{"compound": "Na3VSe4", "space_group": "P-43m", "system": "Va_Se defect, under the most favorable growth conditions for the defect", "method": "ML-r2SCAN with HSE06 band edges", "remark": "further charges may be stable", "defect formation energy ΔH_D,q (q = 0, E_F = E_V) [eV]": 2.11}